Calculated results with some random noise added

## β-Si₃N₄ [P6₃/m], Be hopping between interstitial positions, q = +2
approximate HSE06 hybrid DFT results
migration barrier Em in the [0 0 1] direction: 0.21 eV

## orthorhombic YF₃ [Pnma], Ga hopping between interstitial positions, q = +3
approximate r2SCAN meta-GGA results
migration barrier Em in the [0 1 0] direction: 2.01 eV

## fluorite-type CaF₂ [Fm3̄m], Si hopping between interstitial positions, q = 0
approximate HSE06 hybrid DFT results
3D migration energy barrier Em: 0.59 eV

## corundum Al₂O₃ [R3̄c], diffusion of Al-site Y via Al vacancies, q = -3
approximate r2SCAN meta-GGA results
3D migration energy barrier Em: 3 eV

## GeO2 [P3121], vanadium migration by the interstitial mechanism, α-quartz, charge +2, unpaired electrons: 3
approximate HSE06 hybrid DFT results
migration barrier Em in the [0 0 1] direction: 0.39 eV